Sr2In2Pt in C2/c by ML-DFT (r2SCAN) → K0 45.6 GPa
Rb2Mg3In20 in P2/c by ML-DFT (r2SCAN) → K0 33.5 GPa
HgSb2 in Cmcm by ML-r2SCAN+rVV10 → K0 43.8 GPa
Ni₃Si₄Sr₂ in Cmce by ML-DFT (r2SCAN) → K0 93 GPa
K3LiAl3B5C3 in P21/c by ML-DFT (r2SCAN) → K0 55 GPa
Ag₂Pd₁₀Ta₂Zn₃Zr in P6₃mc by ML-DFT (r2SCAN) → K0 170 GPa
HgMg₂Pb₂Sb₅Se₆Ta₄ in P-1 by ML-r2SCAN+rVV10 → K0 65 GPa
BrCsMgSe in P-42m by ML-r2SCAN+rVV10 → K0 21.8 GPa
Ti6ScN3 in R3 by ML-DFT (r2SCAN) → K0 178 GPa
Ge₃Ir₄La₂Mg in P-4m2 by ML-DFT (r2SCAN) → K0 148 GPa
Be6Cu26Te3P in P-6m2 by ML-DFT (r2SCAN) → K0 117 GPa
La2Hf3 in Cmcm by ML-DFT (r2SCAN) → K0 47.3 GPa
Zn2Co4Ge3O9 in P1 by ML-r2SCAN+U+rVV10 → K0 62 GPa
O₄RaTb₂ in Pnma by ML-DFT (r2SCAN) → K0 119 GPa
CuKO₂ in Pnma by ML-r2SCAN+U+rVV10 → K0 40.3 GPa
LiRe₄Ta in F-43m by ML-DFT-PBEsol → K0 276 GPa